Properties predicted by machine learning for known or invented materials (not first-principles results)

BiMnO5Sr2 [P21]
functional: ML-r2SCAN+U shifted to the HSE06 gap
optical absorption edge at 10 μm⁻¹ (direct transitions only): 3.62 eV

BaMg2O8V2 [I41/acd]
functional: ML-r²SCAN
total IR intensity: 9240 km/mol

C15H17N5S2 [P-42m]
functional: ML-r2SCAN+rVV10
atomisation energy per atom: 4.79 eV atom⁻¹

Pt3Sn (111)/NaCl (110)
functional: ML-r2SCAN+rVV10
interface spacing: 2.77 Å